A fitted model's guesses for known or invented materials.

- Ce6Cu3Te7Cl4F6 (R-3m): ML-r2SCAN+rVV10 wavelength (dip in reflectance) 517 nm
- BaLa2Cu2 (P4/mbm): ML-r2SCAN wavelength (dip in reflectance) 436 nm